Output of a DFT surrogate for real and hypothetical materials (not simulated directly):

carbon nitride in I-43d by ML-r²SCAN → effective mass of electrons 1.97 m0
Dy$_3$CoInS$_7$ in P6$_3$ by ML-r²SCAN → effective mass of electrons 8.3 m0
Nd$_{12}$Np$_3$Mn$_2$S$_{32}$ in C2/c by ML-r²SCAN → effective mass of electrons 8.4 m0
C12H9CrO4 in C2/c by ML-r²SCAN+rVV10 → effective mass of electrons 10.6 m0
BaSiGe$_2$B$_6$ in R3m by ML-r²SCAN → effective mass of electrons 0.38 m0
Ca$_{24}$Cr$_7$MoO$_{48}$ in C2/m by ML-r²SCAN → effective mass of electrons 13.7 m0
MgBeSn$_2$As$_4$ in I-4 by ML-r²SCAN+rVV10 → effective mass of electrons 0.137 m0
NaNd$_2$AgMo$_2$O$_{14}$ in Imm2 by ML-r²SCAN → effective mass of electrons 5.1 m0